# Properties predicted by machine learning for real and hypothetical materials (not first-principles results)

At the ML-HSE06 level, Ca at the Cd position in CdGa4Sb4S (R3m, no. 160) (remark: further charges may be stable) shows a transition level above valence band (+1/0) of 0.01 eV.
According to an ML model of a dielectric-dependent hybrid + spin-orbit coupling, β-Al1.5In0.5O3/β-AlGaO3 on β-Al1.5Ga0.5O3(−201) (remark: this method failed a lab check) has an electron barrier from the first layer into the second of 0.03 eV.